Machine-learned estimates follow: all values approximate what the named method would give, and none is a calculation or measurement. Some random noise has been added.

Based on ML-estimated HSE06, the interstitial detachment energy (cost of moving the added interstitial far from the cluster, all species neutral) for a vacancy with four N on neighbouring lattice sites in Ge with Cr at an interstitial site attached is estimated at 1.7 eV.
For a system consisting of a pair of adjacent defects in silicon comprising vanadium on the Si sublattice and substitutional Pt on the Si site, the ML-estimated HSE06 pair binding energy (neutral charge states, negative if unbound) is about 1.8 eV.
When Si with the Au interstitial sitting right next to a single Co interstitial (remark: all defects neutral) is treated with ML-estimated HSE06, the binding energy is 1.3 eV.
We report the ML-estimated HSE06 binding energy (separated minus paired, all defects neutral) for the Mn-on-Si substitution as a nearest neighbour of a single Y atom replacing Si in silicon as about 2.4 eV.
Turning to a single W atom replacing Ge directly beside the Mn interstitial in Ge, the ML-estimated HSE06 binding energy (energy released when two neutral defects form a neutral pair) amounts to about 2.2 eV.
Checked the ML-estimated HSE06 pair binding energy for substitutional Au on the Ge site and Mn at a site normally held by Ge side by side in SiGe (F-43m) (remark: all defects neutral) and got 0.7 eV.
In ML-estimated HSE06, the interstitial detachment energy (cost of moving the added interstitial far from the cluster, all species neutral) associated with an extra Cr atom between lattice sites bound to the vacancy-dopant cluster Sb3V in Ge is 1.8 eV.
The ML-estimated HSE06 complex binding energy (sum of the two neutral formation energies minus that of the neutral pair) for a single Ru atom replacing Ge and one Zr atom in place of a host Ge atom side by side in SiGe, ordered as zinc blende (the real alloy is random) is 0.88 eV.
Note on Ca on a host lattice site next to Ca at a site normally held by Ge in germanium (remark: all defects neutral): pairwise binding energy with ML-estimated HSE06 is about 2.41 eV.
Next is an interstitial F atom as a nearest neighbour of substitutional Re on the Si site in SiGe (F-43m), where ML-estimated HSE06 puts the pairing energy (isolated neutral defects minus neutral pair, positive if bound) at 1.6 eV.
The ML-estimated HSE06 pair binding energy (neutral charge states, negative if unbound) for SiGe, ordered as zinc blende (the real alloy is random) with one Sc atom in place of a host Ge atom sitting right next to the W_i defect is 1.9 eV.
The interstitial-to-cluster binding energy obtained with ML-estimated HSE06 for one O atom in an interstitial position added to a dopant-vacancy complex of composition N3V in Si (Fd-3m) (remark: all defects neutral) is 1.3 eV.
The ML-estimated HSE06 value of the binding energy (drop in energy from two distant neutral defects to one neutral pair) for a pair of adjacent defects in germanium comprising La substituting for Ge and the Au interstitial is 2.3 eV.
For a vacancy decorated with one As and two B on adjacent substitutional sites in Ge, the vacancy-dopant cluster binding energy (amount by which the neutral cluster lies below all its isolated neutral parts) at the ML-estimated HSE06 level of theory is 1.8 eV.
When the nearest-neighbour pair of one Au atom in an interstitial position and the Y-on-Si substitution in silicon is treated with ML-estimated HSE06, the binding energy (cost of moving the two defects far apart, all species neutral) is about 2.5 eV.
